Estimated by a model fitted to DFT

{"formula": "AuCu3-type TmIn3(110)/tetragonal Na2HgO2(110) interface", "xc": "ML-estimated r2SCAN+rVV10", "remark": "this method failed a lab check: work of separation", "work of interfacial separation [J m⁻²]": 1.65}
{"formula": "cubic CaS(100)/cubic AlP(100) interface", "xc": "ML-estimated r2SCAN+rVV10", "work of interfacial separation [J m⁻²]": 1}
{"formula": "orthorhombic ScSi(010)/orthorhombic Cr3C2(100) interface", "xc": "ML-estimated r2SCAN+rVV10", "work of interfacial separation [J m⁻²]": 3.64}
{"formula": "orthorhombic Ca2SnO4(010)/palmierite-type Ba3V2O8(0001) interface", "xc": "ML-estimated r2SCAN+rVV10", "work of interfacial separation [J m⁻²]": 0.9}
{"formula": "Cmcm ZrSi2(021) on P-43m Cu3TaSe4(110)", "xc": "ML-estimated r2SCAN+rVV10", "remark": "this method failed a lab check: work of separation", "work of interfacial separation [J m⁻²]": 1.06}
{"formula": "tetragonal Ca4As2O(103)/orthorhombic SrCaGe(100) interface", "xc": "ML-estimated r2SCAN+rVV10", "work of interfacial separation [J m⁻²]": 1.01}
{"formula": "Tl(0001) on a Ru-terminated RuSi(111) substrate", "xc": "ML-estimated r2SCAN+rVV10", "remark": "this method has passed no lab check, and failed one on pairs that react", "work of separation (WoS) [J m⁻²]": 1.86}
{"formula": "P6/mmm LaZn5(0001) on Fm-3m RbF(100)", "xc": "ML-estimated r2SCAN+rVV10", "remark": "this method failed a lab check: work of separation", "work of interfacial separation [J m⁻²]": 0.61}
{"formula": "fcc Pt(110)/monoclinic Sr2Ru3O10(10-1) interface", "xc": "ML-estimated r2SCAN+rVV10", "work of interfacial separation [J m⁻²]": 2.44}
{"formula": "monoclinic TaS3(10-1)/cubic LaPb3(110) interface", "xc": "ML-estimated r2SCAN+rVV10", "work of interfacial separation [J m⁻²]": 0.99}
{"formula": "cubic TiW(100) [bcc (100)]/hexagonal PtSb(10-11) interface", "xc": "ML-estimated r2SCAN+rVV10", "work of interfacial separation [J m⁻²]": 4.06}
{"formula": "hexagonal TaB2(10-11)/cubic TiW(111) [bcc (111)] interface", "xc": "ML-estimated r2SCAN+rVV10", "work of interfacial separation [J m⁻²]": 4.1}
{"formula": "NaCl-type ThGe(100)/cubic YH2(110) interface", "xc": "ML-estimated r2SCAN+rVV10", "work of interfacial separation [J m⁻²]": 1.46}
{"formula": "hexagonal WC(11-20)/hexagonal SrP(10-10) interface", "xc": "ML-estimated r2SCAN+rVV10", "remark": "this method failed a lab check: work of separation", "work of interfacial separation [J m⁻²]": 2.22}
{"formula": "orthorhombic Sr2SnS4(100)/tetragonal BaZrN2(001) interface", "xc": "ML-estimated r2SCAN+rVV10", "work of interfacial separation [J m⁻²]": 0.74}
{"formula": "cubic ZnS(100)/tetragonal BaMoO4(001) interface", "xc": "ML-estimated r2SCAN+rVV10", "work of interfacial separation [J m⁻²]": 0.78}